These calculated values have been blurred a little, so none is exact

Q: What does approximate HSE06 give for C on O's site next to Sr on Hf's site in HfZrO4 in Pc (an ordered alloy) (remark: the host may rearrange around C_O–Sr_Hf(+2))?
A: The +2/0 level, VBM-referenced is 3.09 eV.

Q: What does approximate HSE06 give for F on O's site next to a vacancy of Al in α-Al2O3 (remark: the host may rearrange around F_O–v_Al(+1))?
A: The transition level above valence band (+1/0) is 0.75 eV.

Task: estimate the approximate HSE06 result for the nearest-neighbour configuration of Sc at a site normally held by Hf and an interstitial Li atom in monoclinic HfO2 in P21/c (remark: some electrons of Sc_Hf–Li_i(-1) may be the host's own).
Answer: 0/-1 ionization level above the VBM 5.93 eV

Q: What does approximate HSE06 give for a single O atom replacing C and the N_C substitutional defect side by side in 3C-SiC?
A: The +3/+2 level, VBM-referenced is 1.48 eV.

Task: estimate the approximate HSE06 result for manganese replacing a gallium atom next to zinc replacing a gallium atom in wurtzite GaN.
Answer: transition level above valence band (-1/-2) 2.03 eV